Properties predicted by machine learning for possibly hypothetical materials.

## monoclinic Ag6Ca3Rb9Cs3Sb2Te6 (space group Pm)
ML-HSE06 results
predicted lowest direct bandgap: 1.61 eV

## NiB on top of GaP(100)
ML-r2SCAN with HSE06 band edges results
remark: this method failed a lab check
Schottky barrier to the valence band: 1.04 eV

## orthorhombic Sc2ErLaO6 (space group Pmc21)
ML-r²SCAN results
frequency of the strongest IR mode: 304 cm⁻¹

## monoclinic CrLi2F6 (space group P21/c), at 300 K
ML-r2SCAN+U results
median lifetime of the phonons responsible for heat conduction: 2.79 ps

## monoclinic TiCaNa2Se4 (space group P2/m)
ML-r2SCAN+rVV10 shifted to the HSE06 gap results
predicted absorption threshold measured from the band-gap energy: 0.101 eV

## triclinic Y4TeC2S (space group P1)
ML-r²SCAN results
vibrational free energy at 50 K: 41.8 meV/atom

## orthorhombic TiSr2O4 (space group Pnma), neutral O vacancy, O-rich
ML-r²SCAN results
ΔM_tot: 0.00 μB

## orthorhombic BiSc4As3 (space group Cmm2)
ML-r²SCAN results
bulk resistivity × electron mean free path: 55.3 ×10⁻¹⁶ Ω m²

## orthorhombic TaSrCsSe4 (space group Pnma)
ML-r²SCAN results
volume: 34.3 Å3/atom

## trigonal GaAuY2O5 (space group P31m)
ML-r²SCAN results
intensity of the strongest IR band: 1967 km/mol

## monoclinic Bi2O3(010)/tetragonal SnO2(100) interface
ML-r2SCAN+rVV10 results
interfacial dipole: -1.60 eV

## BiGaO3 (space group R3m)
ML-r²SCAN results
maximum e31,f of a clamped film: 7.5 C m⁻²

## trigonal Zn3Mg3Ba4F19 (space group P31m)
ML-r²SCAN results
absorptive part ε2 of the complex permittivity for 633 nm light: 0.4

## monoclinic Ga2Li2SeS3 (space group C2)
ML-r²SCAN results
highest Γ-point LO phonon wavenumber: 437 cm⁻¹

## cubic VN(100)/cubic Fe4N(110) interface
ML-r2SCAN+rVV10 results
Φ(VN) − Φ(Fe4N): -0.15 eV

## orthorhombic GaZn3NaS5 (space group P212121)
ML-r2SCAN+rVV10 results
width of the largest phonon bandgap: 22 cm⁻¹